# Approximate values from a learned model (not calculations)

Q: What does ML-r2SCAN with HSE06 band edges give for the Si_Be defect in Be2GeSiP4 in P2_1 (under the most favorable growth conditions for the defect) (remark: further charges may be stable)?
A: The formation energy with the Fermi level at midgap is 0.74 eV.

Q: What does ML-r²SCAN give for ZnBe6N4(10-10) in P-3m1?
A: The workfunction is 3.22 eV.

Q: What does ML-GW (G0W0 from HSE06) give for Ge2ZnSrTe2Se2 in C2?
A: The estimated band gap is 1.87 eV.

Q: What does ML-r²SCAN give for LaYAl2Ag in Pba2?
A: The ΔHf is -0.42 eV/atom.